Estimates, from a fitted model

For each compound: ML-estimated formation energy [eV/atom]; ML-estimated Debye temperature θ_D [K]
CrZnO4, -1.7 430
Ca2O, -2.1 340
Ca2I2O7 (No. 4), -1.6 290
BiPdBr3Cl2, -0.71 130
DyO2, -3.4 420
Na2Li12Nb4Co2O19, -2.4 580
Ti5Tl3, -0.13 230
TlAgS2, -0.19 170
LiH2ClO3, -0.77 320
BaAlTl2IF6, -2.9 180
Ge5Mo2, -0.13 480
BPd7, -0.15 270
Nb4As, -0.37 360
TaFe3, -0.10 380
TaCl3O, -1.9 180
Zr0.2Nb0.8C0.82, -0.75 630
Al3Nb5 (No. 140), -0.30 410
ZnGa2Cu, -0.13 320
LaGe3, -0.58 290
PrKSO5, -2.7 360
TiSnSe2, -0.9 220
GaAg2Te2, -0.25 150
Li17Ge4, -0.33 410
Ag0.7Sb0.3, 0.00 180
CsCdSb3Br12, -0.9 120
In5I7, -0.55 110
Al5Pd, -0.37 440
AuIn4, -0.13 140
TaCe, 0.02 150
ErBrO, -3.3 230
Ca2Co9B3C4, -0.22 540
GdLa2, -0.05 150